Estimates, from a fitted model

ML-estimated atomic volume Ω [Å³]:
Ca5Ga2Sb6 | 29
Ba8MgFe4Re3O23.6S0.4 | 13.3
SrSiH6O6 | 9.3
Y3Gd5O12 | 15.4
Nb2H7I3CN2 (P21) | 16.9
NaBa5O3N3H5Cl | 18.1
Ag2Ti6O13 (C2/m) | 12.2
K3TaP2O9 (Pnma) | 15.4
TeH2C2SO3 | 15.6
RbAs2H5O8 (P21/c) | 12.5
Bi3P3Pt7 | 18.4
CoPH6CNO5 | 8.9
InH4NF4 | 9.9
ZrHfP | 18.4
CrTaI2 | 27
KHoO2 | 15.9